Machine-learning estimates, not calculations

Q: What does surrogate r2SCAN+rVV10 give for a film of NbSi₂(10-10) on CuTe(001)?
A: The interfacial work of separation is 1.22 J/m².

Task: estimate the surrogate r2SCAN+rVV10 result for a film of Ir(111) on SrGa₄(101).
Answer: interfacial work of separation 3.74 J/m²

Q: What does surrogate r2SCAN+rVV10 give for R-3m MoB2(10-14) on R32 Ni3S2(21-31)?
A: The interfacial work of separation is 2.02 J/m².

Q: What does surrogate r2SCAN+rVV10 give for a film of Ho(10-10) on Sr₂ZnN₂(001) (remark: this method failed a lab check: work of separation)?
A: The interfacial work of separation is 1.69 J/m².

Task: estimate the surrogate r2SCAN+rVV10 result for I-42d SiO2(101) on P42/mnm MgTa2O6(100).
Answer: interfacial work of separation 2.82 J/m²

Task: estimate the surrogate r2SCAN+rVV10 result for a film of TiC(100) on Ag₃Sn(100).
Answer: interfacial work of separation 1.52 J/m²

Q: What does surrogate r2SCAN+rVV10 give for a film of WP₂(010) on TiB₂(0001)?
A: The interfacial work of separation is 4.15 J/m².

Q: What does surrogate r2SCAN+rVV10 give for P63/mmc Mg(10-10) on Cmc21 Si2N2O(110) (remark: this method failed a lab check: work of separation)?
A: The interfacial work of separation is 1.88 J/m².

Task: estimate the surrogate r2SCAN+rVV10 result for P42/mnm IrO2(101) on P63/mmc Cd(10-10).
Answer: interfacial work of separation 1.91 J/m²

Q: What does surrogate r2SCAN+rVV10 give for a film of WN(10-10) on PbF₂(110) (remark: this method failed a lab check: work of separation)?
A: The interfacial work of separation is 0.48 J/m².

Q: What does surrogate r2SCAN+rVV10 give for the baddeleyite-type ZrO₂(001)–Y(0001) interface (remark: this method failed a lab check: a work of adhesion's change between two substrates)?
A: The interfacial work of separation is 2.4 J/m².

Q: What does surrogate r2SCAN+rVV10 give for a film of Ca(110) on Ag(100)?
A: The interfacial work of separation is 1.63 J/m².

Task: estimate the surrogate r2SCAN+rVV10 result for a film of LaMg₃(110) on TaN(11-20) [P-6m2].
Answer: interfacial work of separation 3.09 J/m²

Q: What does surrogate r2SCAN+rVV10 give for a film of hexagonal C(0001) on V₂C(111)?
A: The interfacial work of separation is 1.46 J/m².

Task: estimate the surrogate r2SCAN+rVV10 result for Fm-3m KI(100) on P42/mnm SnO2(100).
Answer: interfacial work of separation 0.43 J/m²

Task: estimate the surrogate r2SCAN+rVV10 result for a film of LiF(100) on AlO₂H(100).
Answer: interfacial work of separation 0.39 J/m²

Task: estimate the surrogate r2SCAN+rVV10 result for the Ta₂Si(112)–Pb(111) interface (remark: this method has passed no lab check, and failed one on pairs that react).
Answer: interfacial work of separation 2 J/m²

Q: What does surrogate r2SCAN+rVV10 give for P63/mmc Ru(0001) on R-3 ZnPdF6(0001) (remark: this method failed a lab check: work of separation)?
A: The interfacial work of separation is 2.97 J/m².

Task: estimate the surrogate r2SCAN+rVV10 result for the Li₃PO₄(110)–Be(0001) interface (remark: this method failed a lab check: a work of adhesion's change between two substrates).
Answer: interfacial work of separation 0.54 J/m²

Q: What does surrogate r2SCAN+rVV10 give for a film of TiO₂(110) [P4₂/mnm] on NdCuS₂(001)?
A: The interfacial work of separation is 0.8 J/m².

Task: estimate the surrogate r2SCAN+rVV10 result for a film of Ru(10-10) on Ta₂Si(101).
Answer: interfacial work of separation 5.22 J/m²

Q: What does surrogate r2SCAN+rVV10 give for a film of TaN(10-10) [P-6m2] on MoGe₂(001)?
A: The interfacial work of separation is 2.5 J/m².

Q: What does surrogate r2SCAN+rVV10 give for a film of CuAu(001) on BaCu₂Se₂(100) (remark: this method failed a lab check: work of separation)?
A: The interfacial work of separation is 2.29 J/m².

Task: estimate the surrogate r2SCAN+rVV10 result for a film of ScAuSn(100) on TaRuSb(100).
Answer: interfacial work of separation 3.69 J/m²